Machine-learning estimates, not calculations

{"formula": "monoclinic ZrO2", "case": "B_Zr-Ni_Zr pair", "xc": "surrogate HSE06", "fixed-charge binding energy (q = -3) [eV]": 0.13}